Note: every value here is a machine-learned estimate of the named method's result; none was calculated or measured. Some random noise has been added.

With ML-predicted r²SCAN+rVV10, the work of separation (relaxed, with the impurity staying on whichever surface gives the lower energy) for the tungsten(110)-on-tantalum nitride (110) (rock salt structure) interface carrying an amount of Ti equivalent to 0.33 ML (remark: this method has passed no lab check, and failed one on pairs that react) is about 4.5 J/m2.
Result for an overlayer of silver(111) on Si-terminated trivanadium silicide (111) (A15 structure) with C impurities at 1.1e15 cm⁻² at the buried interface (remark: not checked against measurements), ML-predicted r²SCAN level, work of separation (relaxed, with the impurity staying on whichever surface gives the lower energy): 1.04 J/m2.
For silver(111) bonded to yttrium hexaboride (111) (calcium hexaboride structure) with 1.4e15 atoms/cm² of Mn in between (remark: this method has passed no lab check, and failed one on pairs that react), the interfacial work of separation at the ML-predicted r²SCAN+rVV10 level of theory is 3.0 J/m2.
We report the ML-predicted r²SCAN relaxed work of separation (cost per unit area of detaching the film, with the impurity on the more favourable face) for lithium oxide (111) (antifluorite structure) covered first with 5.1 atoms of B per square nanometre and then with tin(100) (remark: not checked against measurements) as 0.71 J/m2.
The short answer is that the ML-predicted r²SCAN interfacial work of separation for the tantalum(110)/Sr-terminated strontium hafnate (101) (orthorhombic perovskite structure) boundary decorated with 10.5 atoms of N per square nanometre (remark: not checked against measurements) is 1.09 J/m2.
Method: ML-predicted r²SCAN; property: relaxed separation work (lower of the values for leaving the impurity on the film or on the substrate); structure: silver(111)/osmium dioxide (101) (rutile structure) with B at an areal density of 8.2 nm^-2 between film and substrate (remark: not checked against measurements); value: about 0.34 J/m2.
